Predictions of a model fitted to DFT for materials that may not exist

[ML-DFT (r2SCAN)] La2Pt2Ag (space group P4/mbm, #127): electrical resistivity at 300 K = 53 micro-ohm cm
[ML-PBEsol + SOC] Y3Te4 (space group I-43d, #220): electrical resistivity at 300 K = 199 micro-ohm cm
[ML-DFT (r2SCAN)] BaCoSi (space group P4/nmm, #129): electrical resistivity at 300 K = 29.5 micro-ohm cm
[ML-DFT (r2SCAN)] IrAl4Ge (space group I41/amd): electrical resistivity at 300 K = 16.8 micro-ohm cm
[ML-PBEsol + SOC] RhAuMg2 (space group Fm-3m, #225): electrical resistivity at 300 K = 7.0 micro-ohm cm
[ML-DFT (r2SCAN)] Nb2B2Bi (space group Pmmn, #59): electrical resistivity at 300 K = 25.1 micro-ohm cm
[ML-DFT (r2SCAN)] ZrCr4Sr (space group F-43m, #216): electrical resistivity at 300 K = 79 micro-ohm cm
[ML-DFT-PBEsol] NaAl7Co9Ge4 (space group Pm-3m): electrical resistivity at 300 K = 14.6 micro-ohm cm
[ML-DFT (r2SCAN)] PTi4N3 (space group P3m1, #156): electrical resistivity at 300 K = 43.3 micro-ohm cm
[ML-DFT (r2SCAN)] Mn3SbC (space group Cmcm, #63): electrical resistivity at 300 K = 71 micro-ohm cm
[ML-PBEsol + SOC] PaB2C (space group Pmmn): electrical resistivity at 300 K = 33.6 micro-ohm cm
[ML-DFT (r2SCAN)] La3Sn7 (space group Cmmm): electrical resistivity at 300 K = 68 micro-ohm cm
[ML-DFT (r2SCAN)] Pt5MnSe (space group P63mc, #186): electrical resistivity at 300 K = 43.4 micro-ohm cm
[ML-DFT (r2SCAN)] ZrCuGe2 (space group P4/nmm): electrical resistivity at 300 K = 23.6 micro-ohm cm
[ML-DFT (r2SCAN)] ScNb6ZnReN7 (space group R3m, #160): electrical resistivity at 300 K = 83 micro-ohm cm
[ML-DFT-PBEsol] Pt7Si (space group Im-3m, #229): electrical resistivity at 300 K = 26.2 micro-ohm cm
[ML-DFT (r2SCAN)] Li2Pd3As (space group P-3m1, #164): electrical resistivity at 300 K = 33.7 micro-ohm cm
[ML-DFT (r2SCAN)] SrPd6Sn4 (space group P-6m2, #187): electrical resistivity at 300 K = 30.9 micro-ohm cm
[ML-DFT-PBEsol] GdCa3B2 (space group P6/mmm, #191): electrical resistivity at 300 K = 52 micro-ohm cm
[ML-DFT-PBEsol] BaB3C2N (space group C2/c, #15): electrical resistivity at 300 K = 38.9 micro-ohm cm
[ML-DFT (r2SCAN)] Ho6P5 (space group C2/m): electrical resistivity at 300 K = 30.1 micro-ohm cm
[ML-DFT (r2SCAN)] Ti3Ir2In3 (space group P-62m): electrical resistivity at 300 K = 43.6 micro-ohm cm
[ML-DFT (r2SCAN)] Ti5CdGa8 (space group P-6m2, #187): electrical resistivity at 300 K = 53 micro-ohm cm
[ML-DFT-PBEsol] Sc2LaS (space group Cmcm): electrical resistivity at 300 K = 84 micro-ohm cm
[ML-DFT (r2SCAN)] CaAl2Si2 (space group P-3m1, #164): electrical resistivity at 300 K = 54 micro-ohm cm
[ML-PBEsol + SOC] Hf2Al (space group I4/mcm): electrical resistivity at 300 K = 54 micro-ohm cm
[ML-DFT (r2SCAN)] La2Y4Hf2Al2GeC2 (space group I4/mmm, #139): electrical resistivity at 300 K = 95 micro-ohm cm
[ML-DFT (r2SCAN)] Ba2Au4In3Ga (space group P-4m2): electrical resistivity at 300 K = 47 micro-ohm cm
[ML-DFT-PBEsol] Pt3Co2Ga7 (space group P4/nmm, #129): electrical resistivity at 300 K = 21.5 micro-ohm cm
[ML-DFT (r2SCAN)] UHfB4 (space group P6/mmm, #191): electrical resistivity at 300 K = 11.7 micro-ohm cm
[ML-DFT-PBEsol] CaCr2As2 (space group I4/mmm): electrical resistivity at 300 K = 57 micro-ohm cm
[ML-DFT (r2SCAN)] VFe6Si (space group P4/mmm, #123): electrical resistivity at 300 K = 28.1 micro-ohm cm